Output of a DFT surrogate for real and hypothetical materials (not simulated directly).

NiMoO4 [P-1], Mo and Ni on each other's sites, charge: 0 by ML-r2SCAN → ΔE for site exchange of a nearby atom pair 4.1 eV
barium trisulfide [P-421m], F dopant on a S site by ML-r2SCAN+rVV10 with HSE06 band edges (remark: further charges may be stable) → (+1/0) charge transition level above the VBM 0.4 eV
I4/mmm HfH2(101) on I4/mmm Bi2O2Se(101) by ML-r2SCAN+rVV10 (remark: this method failed a lab check) → work of separation 1.3 J m-2
Bi2NbO9SmTi [P21] by ML-HSEsol → static εr 55
monolayer InSe on Sb(0001) by ML-r2SCAN+rVV10 with HSE06 band edges (remark: this method failed a lab check) → Schottky barrier Φn 0.4 eV
P2O5 [C2/m] by ML-r2SCAN → electronic dielectric constant 2.6
amorphous Fe58Si32Ge10 by ML-r2SCAN (remark: a learned potential made the glass; the modulus is about 15% above a fully relaxed glass's) → Young's modulus 155 GPa
Cu2Fe18Nb6Sn9Zn [Pmn21] by ML-r2SCAN → estimated electronic band gap 0.0 eV